Values estimated by a neural network for real and hypothetical materials.

We ran ML-r2SCAN on MgCuIn11 (C2/m) and found that its permittivity at 633 nm (ε2) is 19.9. We ran ML-r2SCAN on AuPt2FeSc8 (#2) and found that its elastic constant (C13) is 64 GPa. We ran ML-r²SCAN+U on Li10Cr6TaP8O32 (#1) and found that its magnetic moment is 0.011 μB per atom. We ran ML-r²SCAN+rVV10 and r²SCAN on YCsP2Se5S2 (#5) and found that its hole polaron mass is 2.07 m_e. We ran ML-r2SCAN on Tl2MoO2F4 (Ama2) (at 300 K) and found that its lattice thermal diffusivity is 0.280 mm²/s. When Cs2KMg3P3 (P4/nmm) (at 300 K) is calculated with ML-r²SCAN+rVV10, the frequency below which heat is carried (90%) is 211 cm-1. We ran ML-HSE06 on BeCdO2 (#33) and found that its birefringence is 0.046. When amorphous 57.7B2O3–34.6Al2O3–7.7ZnO (mol%) is calculated with ML-r²SCAN with HSE06's shift (remark: a learned potential made the glass; this method failed a lab check), the refractive index at 633 nm is 1.554. We ran ML-r2SCAN on Ag3GaS (P63mc) and found that its mean interband ε2 from 800 to 2500 nm is 18.8. When Mg(0001) on CaSO4(001) is calculated with ML-r²SCAN+rVV10, the interface dipole is 0.94 eV. We ran ML-r2SCAN on CoU2Ba2Cs4S5O18 (#2) and found that its vibrational free energy (1000 K) is -299 meV/atom. We ran ML-r²SCAN+rVV10 on In2BiSe3 (#71) and found that its absorption of a small sphere in water (700 to 1350 nm) is 7.29 μm²/μm³.